# Learned estimates of DFT results for real and hypothetical materials

Within ML-PBEsol+U, LiMn3CrO8 (space group R3m) (remark: without LO-TO splitting) is found to have a highest-frequency Γ mode without LO–TO splitting of 716 cm-1.